Task: estimate the ML-HSE06 result for Cs2Y5BiTe10 (C2/m).
Answer: predicted energy gap 1.98 eV

Q: What does ML-HSE06 give for Sr2V2O7(O2) (C2/c)?
A: The predicted energy gap is 4.08 eV.

Q: What does ML-GW (G0W0@r2SCAN) give for tetragonal MgZnS2 (P-4m2, no. 115)?
A: The predicted energy gap is 4.47 eV.

Q: What does ML-HSE06 give for monoclinic LiCuZn4Al2O8 (Pm, no. 6)?
A: The predicted energy gap is 1.94 eV.

Task: estimate the ML-HSE06 result for cubic Cs2Al6Ni3Te8Se12 (Fm-3m, no. 225).
Answer: predicted energy gap 1.10 eV

Task: estimate the ML-HSE06 result for tetragonal Ca8La4Sc2P11 (I4/mmm, no. 139).
Answer: predicted energy gap 0.00 eV

Q: What does ML-HSE06 give for monoclinic InBi2Sb3TeS2O6 (P21/m, no. 11)?
A: The predicted energy gap is 1.47 eV.

Task: estimate the ML-GW (G0W0@r2SCAN) result for monoclinic KCaCoF6 (C2/c, no. 15).
Answer: predicted energy gap 4.93 eV

Q: What does ML-HSE06 give for orthorhombic TbCrSe3 (Pnma, no. 62) (remark: 4f levels left out)?
A: The predicted energy gap is 0.64 eV.

Task: estimate the ML-HSE06 result for trigonal MgGaAlSb2Se (P3m1, no. 156).
Answer: predicted energy gap 1.10 eV

Q: What does ML-HSE06 give for triclinic C11H13Cl5O6 (P-1, no. 2)?
A: The predicted energy gap is 4.96 eV.

Task: estimate the ML-HSE06 result for tetragonal La2Pt3GaSi4 (P-4m2, no. 115).
Answer: predicted energy gap 0.00 eV